Formula  Space group  Case  Theory  Energy to exchange two nearby atoms [eV]
Y6In23P  Fm-3m  Y and In on each other's sites, charge: 0  ML-DFT-r2SCAN  1.38